Compound	Space group	Method	Cohesive energy [eV per atom]
orthorhombic CsGe$_{4}$Si$_{6}$Te$_{2}$	Cmmm	ML-r2SCAN+rVV10	4.05
monoclinic TiY$_{2}$Au$_{2}$	P2$_{1}$/m	ML-DFT (r2SCAN)	4.67
orthorhombic SnH$_{2}$C$_{4}$PO$_{4}$	Cmce	ML-r2SCAN+rVV10	5.17
triclinic Ti$_{7}$Ta(CO$_{3}$)$_{16}$	P$\bar{1}$	ML-DFT (r2SCAN)	6.14
Sc2VTe5	Pnma	ML-r2SCAN+rVV10	4.21
Ta3Cu5	Cmmm	ML-DFT (r2SCAN)	5.34
monoclinic LaCu$_{2}$Cd$_{2}$	C2/m	ML-DFT (r2SCAN)	3.03
hexagonal PtCu$_{2}$Al$_{3}$	P6/mmm	ML-DFT (r2SCAN)	4.55
orthorhombic Sn$_{3}$Pt$_{2}$CuIn$_{2}$Sb	Amm2	ML-DFT (r2SCAN)	3.88
Ba2AlO3	P1	ML-DFT (r2SCAN)	5.60
Li4FeCoGe4	P63/m	ML-DFT (r2SCAN)	3.32
RaSn2O5	Cmcm	ML-DFT (r2SCAN)	4.86
monoclinic Na$_{2}$PbHgF$_{8}$	P2/m	ML-DFT (r2SCAN)	3.29
monoclinic Pd$_{3}$La$_{2}$Ga$_{2}$	C2/m	ML-DFT (r2SCAN)	4.52
double perovskite UMgBa2O6	-	ML-r2SCAN+rVV10	6.31
Au4Tl2Sn	P-1	ML-DFT (r2SCAN)	3.07